Surrogate-model predictions

When CdI2-type PdTe2(0001) covered by cubic Laves phase ScNi2(100) is calculated with ML-r²SCAN+rVV10, the work of interfacial separation is 2.69 J/m^2.

We ran ML-r²SCAN+rVV10 on monoclinic SrNb2O6(010) covered by cubic YIr2(110) (remark: this method failed a lab check: work of separation) and found that its work of interfacial separation is 1.67 J/m^2.

We ran ML-r²SCAN+rVV10 on hexagonal NbN(10-10) covered by cubic HoTe(100) and found that its work of interfacial separation is 1.66 J/m^2.

When tetragonal TaP(001) covered by FeB-type TiB(001) is calculated with ML-r²SCAN+rVV10, the work of interfacial separation is 4.31 J/m^2.

We ran ML-r²SCAN+rVV10 on rhombohedral CaSnF6(01-12) covered by cubic YB12(111) (remark: this method failed a lab check: work of separation) and found that its work of interfacial separation is 0.66 J/m^2.

When rhombohedral Ge4As2Te7(0001) covered by cubic Fe(100) is calculated with ML-r²SCAN+rVV10 (remark: this method failed a lab check: work of separation), the work of interfacial separation is 2.04 J/m^2.

We ran ML-r²SCAN+rVV10 on Fm-3m Ni(100) on Fm-3m Rb2O(111) (remark: this method failed a lab check: work of separation) and found that its work of interfacial separation is 0.62 J/m^2.

When P63/mmc Be(0001) on Pm-3m ThRh3(111) is calculated with ML-r²SCAN+rVV10, the work of interfacial separation is 4.08 J/m^2.

When Sr(111) bonded to HfSiO4(101) is calculated with ML-r²SCAN+rVV10 (remark: this method failed a lab check: a work of adhesion's change between two substrates), the work of separation (WoS) is 1.41 J/m^2.

When antiperovskite Ti3AlC(110) covered by tetragonal Ti5Te4(100) is calculated with ML-r²SCAN+rVV10, the work of interfacial separation is 1.99 J/m^2.

We ran ML-r²SCAN+rVV10 on CrB-type NiB(010) covered by cubic FeRh(110) and found that its work of interfacial separation is 3.58 J/m^2.

We ran ML-r²SCAN+rVV10 on spinel MgSc2S4(100) covered by L12 ScRh3(100) (remark: this method failed a lab check: work of separation) and found that its work of interfacial separation is 2.32 J/m^2.

When tetragonal GeO2(110) covered by tetragonal InGaSb2(100) [zincblende (110)] is calculated with ML-r²SCAN+rVV10, the work of interfacial separation is 0.85 J/m^2.

We ran ML-r²SCAN+rVV10 on rhombohedral La4Ti3O12(0001) covered by cubic LaRh2(111) (remark: this method failed a lab check: work of separation) and found that its work of interfacial separation is 1.93 J/m^2.

When tetragonal MnGa(001) covered by face-centered cubic Au(100) is calculated with ML-r²SCAN+rVV10, the work of interfacial separation is 3.54 J/m^2.

When orthorhombic Pd7Se4(100) covered by orthorhombic ZrSi(111) is calculated with ML-r²SCAN+rVV10, the work of interfacial separation is 2.81 J/m^2.

When hexagonal WS2(0001) covered by hexagonal MoP(10-10) is calculated with ML-r²SCAN+rVV10 (remark: this method failed a lab check: work of separation), the work of interfacial separation is 0.32 J/m^2.

We ran ML-r²SCAN+rVV10 on tetragonal BaS3(001) covered by body-centered cubic Nb(100) (remark: this method failed a lab check: work of separation) and found that its work of interfacial separation is 3.94 J/m^2.

When I-42d CuGaSe2(110) on I-42d MgSiAs2(110) is calculated with ML-r²SCAN+rVV10, the work of interfacial separation is 0.72 J/m^2.

When tetragonal NbPd3(112) covered by cubic CoGa(110) is calculated with ML-r²SCAN+rVV10, the work of interfacial separation is 3.94 J/m^2.

We ran ML-r²SCAN+rVV10 on P63/mmc Tm(0001) on I41md NbAs(001) and found that its work of interfacial separation is 3.65 J/m^2.

When B35 CoSn(20-21) covered by body-centered cubic Nb(100) is calculated with ML-r²SCAN+rVV10, the work of interfacial separation is 3.42 J/m^2.

When Im-3m Nb(100) on P21 Te2O5(100) is calculated with ML-r²SCAN+rVV10 (remark: this method failed a lab check: work of separation), the work of interfacial separation is 4.59 J/m^2.

We ran ML-r²SCAN+rVV10 on Cmcm ZrSi2(021) on I41/amd Sn(100) and found that its work of interfacial separation is 1.32 J/m^2.